Estimates from a network trained on simulations for possibly hypothetical materials (not simulated directly)

With ML-r²SCAN, we obtain for PdAl4Ga in I41/amd, tetragonal a mean interband ε2 from 800 to 2500 nm of 17.2. With ML-r²SCAN, we obtain for Ba5La2Zr2Ga4Si in P4/nmm, tetragonal a mean interband ε2 from 800 to 2500 nm of 25.1. Calculations on Ta3W3B4 in Amm2, orthorhombic with ML-r²SCAN yield a mean interband ε2 from 800 to 2500 nm of 39.8. Calculations on Mo3Zn2C in P4132, cubic with ML-r²SCAN yield a mean interband ε2 from 800 to 2500 nm of 53.0. With ML-r²SCAN, we obtain for Ru2MoB in Fm-3m, cubic a mean interband ε2 from 800 to 2500 nm of 28.3. With ML-r²SCAN, we obtain for Zn3Ga4 in C2/m, monoclinic a mean interband ε2 from 800 to 2500 nm of 87.9. With ML-r²SCAN, we obtain for La2Y2MgScSn6Ir8 in I4/mmm, tetragonal a mean interband ε2 from 800 to 2500 nm of 26.2. With ML-r²SCAN, we obtain for Be3Al11 in Immm, orthorhombic a mean interband ε2 from 800 to 2500 nm of 89.4. With ML-r²SCAN, we obtain for Al2CuPdAu11 in C2/m, monoclinic a mean interband ε2 from 800 to 2500 nm of 35.3. With ML-r²SCAN, we obtain for BaSr3TiSi4Ni3 in P-62m, hexagonal a mean interband ε2 from 800 to 2500 nm of 18.8. Calculations on PdGaSb in P213, cubic with ML-r²SCAN yield a mean interband ε2 from 800 to 2500 nm of 43.0. Calculations on La3Mg6AlCu4Pd3 in Pm, monoclinic with ML-r²SCAN yield a mean interband ε2 from 800 to 2500 nm of 47.6. With ML-r²SCAN+rVV10, we obtain for La8Ge3PTe4 in P3m1 a mean interband ε2 from 800 to 2500 nm of 6.5. With ML-r²SCAN, we obtain for Y14Fe9SiAuC2 in P1, triclinic a mean interband ε2 from 800 to 2500 nm of 30.7. With ML-r²SCAN, we obtain for Nb4Ga5MoP4Rh3 in C2 a mean interband ε2 from 800 to 2500 nm of 32.2. Calculations on Sc4As3Se in P63/mmc with ML-r²SCAN yield a mean interband ε2 from 800 to 2500 nm of 12.3.